# Neural-network predictions for possibly hypothetical materials (not simulated directly)

monoclinic thallium molybdenum oxide Tl2Mo3O12 (C2/c) by ML-r2SCAN+U -> bulk modulus 49.8 GPa
monoclinic hafnium palladium boride HfPd15B8 (Cm) by ML-r²SCAN -> bulk modulus 181 GPa
Mo7C2 (Cmc21) by ML-r²SCAN -> bulk modulus 288 GPa
La4NiRh3 (Pmm2) by ML-r²SCAN -> bulk modulus 73 GPa
tetragonal tantalum aluminum gallium nitride Ta9AlGa18N34 (I41/a) by ML-r²SCAN -> bulk modulus 213 GPa
Mg3FeS6 (R-3) by ML-r2SCAN+U -> bulk modulus 65 GPa
CaHfGe2S6 (R3) by ML-r²SCAN -> bulk modulus 23.5 GPa
monoclinic ordered SnTe0.75Se0.25 (P2/c) by ML-r2SCAN+rVV10 -> bulk modulus 44.8 GPa
rhombohedral potassium uranium hafnium phosphide KU4Hf5P10 (R-3m) by ML-r²SCAN -> bulk modulus 87 GPa
Rb2Ti2V2PdO12 (P-42m) by ML-r²SCAN -> bulk modulus 61 GPa
SrHf2Sn3Se (P21/m) by ML-r2SCAN+rVV10 -> bulk modulus 73 GPa
triclinic CaC5H3O4N2·H2O (P1) by ML-r2SCAN+rVV10 -> bulk modulus 38.4 GPa
monoclinic titanium vanadium oxide TiV6O17 (C2/m) by ML-r2SCAN+D4 -> bulk modulus 56 GPa
monoclinic CaGe3S4 (P21/c) by ML-r2SCAN+rVV10 -> bulk modulus 40.2 GPa
Na3Au3Bi2 (R-3m) by ML-r2SCAN+rVV10 -> bulk modulus 38.3 GPa
orthorhombic barium palladium selenide BaPdSe (Cmcm) by ML-r²SCAN -> bulk modulus 46.2 GPa